In place of calculations or measurements, all entries below give a machine-learned model's estimate of what the named method would yield. Some random noise has been added.

The binding energy (neutral defects, isolated defects minus complex) that surrogate HSE06 assigns to Ti-site Ru complexed with interstitial Cu in rutile TiO₂ is about 2.33 eV.
The entry for interstitial C next to interstitial Ru in wurtzite BeO (P63mc) records the surrogate HSE06 binding energy (energy released on pairing) for neutral pair from neutral constituents as about 4.58 eV.
The surrogate HSE06 value of the pair binding energy for neutral defects (energy cost of separating the pair) for a complex of a Cr interstitial defect and a vacant N site in BN (boron nitride) (F-43m) is 5.8 eV.
For reference, the surrogate HSE06 pairing energy (positive = bound) for neutral pair from neutral constituents for interstitial F complexed with interstitial vanadium in rutile (TiO2) is 3.7 eV.
If you need the binding energy (positive if they attract) (between neutral defects) for the Mg-S pair (Mg(In)–S(P)) in ZB indium phosphide, surrogate HSE06 gives 2.4 eV.
For a system consisting of a pair made of Zn-site W and a Zn monovacancy in ZnTe (No. 216), the surrogate HSE06 Eb for neutral pair from neutral constituents (> 0 is attractive) is 2.2 eV.
Surrogate HSE06 binding energy of the complex (neutral pair from neutral constituents, energy released on pairing) for interstitial F next to interstitial Sc in β-Ga2O3 (C2/m): about 4.0 eV.
[surrogate HSE06] The binding energy (positive if they attract) (between neutral defects) for a W–S defect pair (W_i–S_i) in zircon-type hafnium(IV) silicate is about 5.2 eV.
With the surrogate HSE06 functional, the association energy (energy released on pairing, with all species neutral) for a complex of substitutional Ag on the Mo site and a single Cu adatom at nearest-neighbour separation in ML MoS2 works out to 2.66 eV.
For H on O's site next to Sn on Cu's site in Cu2O (Pn-3m), the binding energy Eb (neutral defects, energy cost of separating the pair) expected from surrogate HSE06 is about 1.36 eV.
For a system consisting of a pair made of Mo at the W position and O at the S position in tungstenite (WS<sub>2</sub>) (P6<sub>3</sub>/mmc, #194), the surrogate HSE06 binding energy (positive if they attract) (between neutral defects) is 0.4 eV.
